Values estimated by a neural network for possibly hypothetical materials:

| Formula | Space group | Case | Method | Remark | Result |
|---|---|---|---|---|---|
| ordered ZnSe0.5S0.5(11-20) slab | R3m, No. 160 | - | ML-r2SCAN+rVV10 | - | ionization potential 6.10 eV |
| C5H5CoN5O3(001) slab | P-1, No. 2 | from the bulk band edges | ML-HSE06 | - | ionization potential 6.47 eV |
| ZrPd4B2 | P42/mnm, No. 136 | - | ML-r2SCAN | - | Drude plasma energy ħΩ_p 4.11 eV |
| glassy As20Sb16Se52Te12 | - | - | ML-r2SCAN+D3 | a learned potential made the glass | energy of formation (E_form) -0.05 eV per atom |
| Gd2Co13Ni2O21 | P21, No. 4 | - | ML-r2SCAN+U | - | hole effective mass 9.3 m_0 |
| Ag5Au4Ga(1-12) slab | P-1, No. 2 | - | ML-r2SCAN | - | surface energy 0.86 J/m2 |
| Ge8H12Br4CuN6 | P-3 | - | ML-r2SCAN+rVV10 | - | hole effective mass 4.0 m_0 |
| YbSe2 | P-1 | - | ML-r2SCAN | - | predicted energy band gap 0.00 eV |
| VB2(10-12)/BaTiSi3O9(0001) interface | - | - | ML-r2SCAN+rVV10 | this method failed a lab check | work of separation 2.42 J/m2 |
| Ba7Ga2SiSe10S2 | Cmce, No. 64 | - | ML-HSE06 | - | predicted energy band gap 2.93 eV |
| GaAs1−xSbx (x = 0.3125)/ZnSe heterojunction on InP(110) | - | - | ML-HSE06 + SOC | this method failed a lab check | ΔEv (first layer relative to the second layer) 1.18 eV |
| KHo(CO3)2 | C2/c, No. 15 | - | ML-r2SCAN+U and HSE06 | - | electronic part of the relative permittivity (εel) 2.60 |
| Cu2Hg2CdBe3Al2Te10(051) slab | C2, No. 5 | - | ML-r2SCAN+rVV10 | - | surface energy 0.48 J/m2 |
| ordered Hf0.5Zr0.5Zn3Pd4 | Cc, No. 9 | - | ML-r2SCAN | - | G-modulus 44.7 GPa |
| CsNaZnBr4 | P21/m, No. 11 | - | ML-r2SCAN+rVV10 | - | ΔHf -1.56 eV per atom |
| RbTlSrCl6 | P312 | - | ML-r2SCAN+rVV10 | - | electron band mass 1.26 m_0 |